| compound | symmetry | theory | hole Frohlich coupling |
|---|---|---|---|
| C4H8Cl2SiO2 | C2/c, no. 15 | ML-r2SCAN+rVV10 and r2SCAN | 5.2 |
| Ba2Ra2P2O | Pna21, no. 33 | ML-r2SCAN+rVV10 and r2SCAN | 2.06 |
| Cs2K14Ge7BiAu8 | C2 | ML-r2SCAN+rVV10 and r2SCAN | 2.42 |
| InAgSe2 | P21/c | ML-r2SCAN+rVV10 and r2SCAN | 0.93 |